Properties predicted by machine learning for materials that may not exist (not calculations)

## Ti5Cu7O18 (P1)
ML-r2SCAN+U results
energy of formation: -2.0 eV per atom

## NaCsTeCl6 (P312)
ML-r2SCAN+rVV10 results
shear modulus: 5 GPa

## Al12Ru4Er3 (P6_3/mmc)
ML-DFT-HSE06 results
remark: 4f levels left out
estimated band gap: 0.0 eV

## Al2BeGeN4 (I-42m), point defect Sb_Ge
ML-DFT-HSE06 results
remark: further charges may be stable
transition level above valence band (+1/0): 4.0 eV

## Si3Ge(110) [P-4m2] [diamond structure (100)]/molybdenum diselenide (0001) [P6_3/mmc], lattice match 2
ML-r2SCAN+rVV10 results
remark: this method failed a lab check
work of separation: 0.5 J/m²

## a-SiO2/(W,Sc)O_x/a-HfO2 (W:Sc = 75:25 in the interlayer)
ML-DFT-r2SCAN results
remark: a learned potential made the glass; this method failed a lab check; the HfO2 is largely crystalline
threshold shift: -0.16 V

## (010) Cd3S2Se surface (Imm2)
ML-r2SCAN+rVV10 results
ionization potential: 6.2 eV

## rhodium(111)/1L-PdSe2 contact
ML-r2SCAN+rVV10 with HSE06 band edges results
remark: this method failed a lab check
electron barrier: 1.0 eV

## Au2Te3Se (P-1)
ML-DFT-r2SCAN results
resistivity at 300 K: 48 μΩ cm

## CaZn2As2(10-11) [P-3m1]/rhodium(111) [Fm-3m]
ML-r2SCAN+rVV10 results
remark: this method failed a lab check
work of separation: 2.2 J/m²

## In3PtNa3O8 (C2/m)
ML-DFT-r2SCAN results
static permittivity: 10

## Al (P6_3/mmc), isolated Mn impurity
ML-DFT-r2SCAN results
heat of solution from its element: -0.5 eV